Surrogate-model predictions for possibly hypothetical materials (not first-principles results)

[ML-r2SCAN with HSE06 band edges] Li2CaZrO4 (space group Ccc2), Ca on Li's site, in the growth that favours it most (remark: further charges may be stable): formation energy (EF = Eg/2) = -0.52 eV
[ML-r2SCAN, quasi-harmonic to first order] zinc-blende Sn0.5Si0.5: mean linear thermal expansion coefficient at 300 K from r2SCAN = 4.8 10⁻⁶/K
[ML-r2SCAN with HSE06 band edges] film of VCoSi on 3C-SiC(001) (remark: this method failed a lab check): Schottky barrier height for electrons = 0.40 eV
[ML-DFT-r2SCAN] PdV electrode on Al2O3, interfacial oxygen 2 nm⁻² (remark: a learned potential made the glass): unrelaxed W_sep = 1.99 J m-2